To the reader: each result here is what a machine-learned model estimates the named functional would give, not a calculation or measurement. Some random noise has been added.

ML-predicted r²SCAN | interstitial Ta located at the Ge(110)/Lu3Si5 (AlB2 type with ordered vacancies) boundary (remark: an idealized interface) | interface segregation energy (lowest-energy interface site minus semiconductor bulk site) | about -1.9 eV
In the ML-predicted r2SCAN+rVV10 description of an overlayer of Pb(111) on Nb-terminated NbB2(0001) with an amount of C equivalent to 1.29 ML at the buried interface (remark: this method has passed no lab check, and failed one on pairs that react), the separation energy per unit area (after relaxation, impurity kept on the side that minimizes the energy) is 1.2 J m⁻².
Density functional theory with ML-predicted r²SCAN puts the bulk-to-interface segregation energy for the Re (hcp)/Si(001) interface with the Pd interstitial (remark: an idealized interface) at -1.69 eV.
For the binding energy E_b for neutral pair from neutral constituents (positive = bound) of a B interstitial defect next to a Sc substitutional on Ge (B_i–Sc_Ge) in quartz-type GeO2, ML-predicted HSE yields 5.8 eV.
Q: What is the ML-predicted r2SCAN+rVV10 interfacial work of separation for an overlayer of Ag(001) on TiC(001) with an amount of Cr equivalent to 1/4 ML at the buried interface (remark: this method has passed no lab check, and failed one on pairs that react)? A: 1.6 J m⁻².
The E_bind (neutral defects, energy released on pairing) for the (Ba(W) + Sb(W)) complex in tungstenite (tungsten disulphide) (P6₃/mmc, #194), according to ML-predicted HSE, is about 0.6 eV.
We report the ML-predicted HSE binding energy Eb for neutral defects (energy cost of separating the pair) for a Se–Li defect pair (SeGe–LiGe) in diamond-cubic Ge as about 2.7 eV.
With exchange and correlation described by ML-predicted r²SCAN, the relaxed separation energy per unit area for the Cr(110)-on-Ti-terminated Ti5Si3(0001) interface carrying Cl at 2/3 monolayer coverage (remark: not checked against measurements) is 0.53 J m⁻².
ML-predicted HSE puts the E_bind (energy cost of separating the pair) for neutral pair from neutral constituents for Cr_Si–Ni_Si in Si at 1.27 eV.
System: a vacant site bordered by four N in substitutional positions in α-germanium after capturing a single F interstitial; functional: ML-predicted HSE; attachment energy (one extra neutral interstitial joining a neutral cluster, positive if bound): 1.5 eV.
For the beryllium-nitrogen pair (Be(In)–N(P)) in InP, the association energy for neutral defects (positive means attraction) expected from ML-predicted HSE is 0.1 eV.
